compound  theory  remark  predicted Tauc optical gap [eV]
amorphous Ni51Ba49 oxide  ML-r2SCAN with HSE06's shift  a learned potential made the glass; this method failed a lab check  3.61
Te–Se–I glass (24 at.% Te, 49 at.% Se and 27 at.% I)  ML-r2SCAN with HSE06's shift  a learned potential made the glass; this method failed a lab check  0.85
amorphous As19Ge29S52  ML-r2SCAN with HSE06's shift  a learned potential made the glass; this method failed a lab check  1.68
amorphous Mg58Li42 oxide  ML-r2SCAN with HSE06's shift  a learned potential made the glass; this method failed a lab check  4.38
germanium tellurium oxide glass (Ge0.54Te0.46O2)  ML-r2SCAN with HSE06's shift  a learned potential made the glass; this method failed a lab check  3.96
SiYCaON glass (25.1 at.% Si, 12.2 at.% Y, 2 at.% Ca, 41.3 at.% O and 19.4 at.% N)  ML-r2SCAN with HSE06's shift  a learned potential made the glass; this method failed a lab check  4.89
amorphous Mg39Si35Ti17Hf9 oxide  ML-r2SCAN with HSE06's shift  a learned potential made the glass; this method failed a lab check  4.56
Ni–P–Te–S glass (15 at.% Ni, 18 at.% P, 39 at.% Te and 28 at.% S)  ML-r2SCAN with HSE06's shift  a learned potential made the glass; this method failed a lab check  0.91
amorphous Fe49Ta23Y21P7 oxide  ML-r2SCAN with HSE06's shift  a learned potential made the glass; this method failed a lab check  4.31
As–P–Se glass (24 at.% As, 37 at.% P and 39 at.% Se)  ML-r2SCAN with HSE06's shift  a learned potential made the glass; this method failed a lab check  1.34
silicon calcium aluminum boron oxide glass (Ca/(Si+Ca+Al+B) = 0.28, Al/(Si+Ca+Al+B) = 0.22, B/(Si+Ca+Al+B) = 0.13)  ML-r2SCAN with HSE06's shift  a learned potential made the glass; this method failed a lab check  6.52
tin titanium oxide glass (Sn0.64Ti0.36O2)  ML-r2SCAN with HSE06's shift  a learned potential made the glass; this method failed a lab check  3.47
SiMgON glass (27.7 at.% Si, 15.6 at.% Mg, 28.4 at.% O and 28.4 at.% N)  ML-r2SCAN with HSE06's shift  a learned potential made the glass; this method failed a lab check  4.95
amorphous As20Se47Te33  ML-r2SCAN with HSE06's shift  a learned potential made the glass; this method failed a lab check  0.94
Ge–As–Se glass (30 at.% Ge, 14 at.% As and 56 at.% Se)  ML-r2SCAN with HSE06's shift  a learned potential made the glass; this method failed a lab check  1.37
barium zinc oxide glass (Ba0.7Zn0.3O)  ML-r2SCAN with HSE06's shift  a learned potential made the glass; this method failed a lab check  3.43
Ga–In–Ge–Se glass (8 at.% Ga, 6 at.% In, 7 at.% Ge and 79 at.% Se)  ML-r2SCAN with HSE06's shift  a learned potential made the glass; this method failed a lab check  1.43
amorphous Al46Hf41Ta13 oxide  ML-r2SCAN with HSE06's shift  a learned potential made the glass; this method failed a lab check  5.13
amorphous Si20Ge26Te40Se14  ML-r2SCAN with HSE06's shift  a learned potential made the glass; this method failed a lab check  0.86
phosphorus aluminum zirconium oxide glass (Al/(P+Al+Zr) = 0.15, Zr/(P+Al+Zr) = 0.04)  ML-r2SCAN with HSE06's shift  a learned potential made the glass; this method failed a lab check  6.50
tantalum lead yttrium hafnium oxide glass (Pb/(Ta+Pb+Y+Hf) = 0.22, Y/(Ta+Pb+Y+Hf) = 0.12, Hf/(Ta+Pb+Y+Hf) = 0.1)  ML-r2SCAN with HSE06's shift  a learned potential made the glass; this method failed a lab check  4.32
hafnium titanium tungsten oxide glass (Ti/(Hf+Ti+W) = 0.27, W/(Hf+Ti+W) = 0.12)  ML-r2SCAN with HSE06's shift  a learned potential made the glass; this method failed a lab check  4.10
aluminum hafnium titanium oxide glass (Hf/(Al+Hf+Ti) = 0.29, Ti/(Al+Hf+Ti) = 0.11)  ML-r2SCAN with HSE06's shift  a learned potential made the glass; this method failed a lab check  4.34
amorphous As18Ge34S48  ML-r2SCAN with HSE06's shift  a learned potential made the glass; this method failed a lab check  1.43
amorphous Ge25Sb18Te57  ML-r2SCAN with HSE06's shift  a learned potential made the glass; this method failed a lab check  0.54
aluminum sodium silicon oxide glass (Na/(Al+Na+Si) = 0.31, Si/(Al+Na+Si) = 0.12)  ML-r2SCAN with HSE06's shift  a learned potential made the glass; this method failed a lab check  5.28
Zr-Ge-O glass (cation ratio Zr:Ge = 78:22)  ML-r2SCAN with HSE06's shift  a learned potential made the glass; this method failed a lab check  5.14
titanium silicon lutetium oxide glass (Si/(Ti+Si+Lu) = 0.09, Lu/(Ti+Si+Lu) = 0.05)  ML-r2SCAN with HSE06's shift  a learned potential made the glass; this method failed a lab check  4.08
Ge–As–Sb–Se glass (9 at.% Ge, 16 at.% As, 37 at.% Sb and 38 at.% Se)  ML-r2SCAN with HSE06's shift  a learned potential made the glass; this method failed a lab check  0.80
silicon yttrium oxide glass (Y/(Si+Y) = 0.48)  ML-r2SCAN with HSE06's shift  a learned potential made the glass; this method failed a lab check  6.31
amorphous P89Nb11 oxide  ML-r2SCAN with HSE06's shift  a learned potential made the glass; this method failed a lab check  4.58
boron silicon hafnium oxide glass (Si/(B+Si+Hf) = 0.45, Hf/(B+Si+Hf) = 0.1)  ML-r2SCAN with HSE06's shift  a learned potential made the glass; this method failed a lab check  6.80